Surrogate-model predictions

cubic ThSe(100)/hexagonal SrCuAs(10-10)
functional: ML-r2SCAN+rVV10
remark: this method failed a lab check: work of separation
work of separation: 1.03 J/m²

cubic HgPo(100)/cubic HoS(100)
functional: ML-r2SCAN+rVV10
work of separation: 1.29 J/m²

BeAl2O4(100)–Ir(111) interface
functional: ML-r2SCAN+rVV10
remark: this method failed a lab check: a work of adhesion's change between two substrates
work of separation: 1.54 J/m²

hexagonal MoN(10-10)/cubic Rh(100)
functional: ML-r2SCAN+rVV10
work of separation: 4.07 J/m²

orthorhombic BaPd(010)/cubic LiI(111)
functional: ML-r2SCAN+rVV10
remark: this method failed a lab check: work of separation
work of separation: 0.58 J/m²

hexagonal Ru(10-11)/trigonal NiTe2(0001)
functional: ML-r2SCAN+rVV10
work of separation: 2.45 J/m²

cubic Ti3AlN(100)/orthorhombic Li3PO4(101)
functional: ML-r2SCAN+rVV10
remark: this method failed a lab check: work of separation
work of separation: 0.86 J/m²

P6/mmm LaCu2(10-11) on Pm-3m SrHg(100)
functional: ML-r2SCAN+rVV10
work of separation: 1.8 J/m²